# Values estimated by a neural network for materials that may not exist (not calculations)

We ran ML-DFT (r2SCAN) on Sr2Pd4Rh3 [C2/m, no. 12] and found that its imaginary part of the interband dielectric function at 1.5 eV is 28.7.
When Ba2Cd3Sn [Fmmm, no. 69] is calculated with ML-DFT (r2SCAN), the imaginary part of the interband dielectric function at 1.5 eV is 21.5.
When BaNiCuTi [P-6m2, no. 187] is calculated with ML-DFT (r2SCAN), the imaginary part of the interband dielectric function at 1.5 eV is 19.4.
When CaZn4Zr2 [P213, no. 198] is calculated with ML-DFT (r2SCAN), the imaginary part of the interband dielectric function at 1.5 eV is 26.1.
We ran ML-DFT (r2SCAN) on Cu2NiZn3 [P4/mmm] and found that its imaginary part of the interband dielectric function at 1.5 eV is 7.3.
We ran ML-DFT (r2SCAN) on Sc2Au4AlSi3 [P-4m2, no. 115] and found that its imaginary part of the interband dielectric function at 1.5 eV is 20.9.
We ran ML-r2SCAN+rVV10 on Y4Te2NbS [P1] and found that its imaginary part of the interband dielectric function at 1.5 eV is 13.6.
When CaHf4Ag [F-43m, no. 216] is calculated with ML-DFT (r2SCAN), the imaginary part of the interband dielectric function at 1.5 eV is 28.2.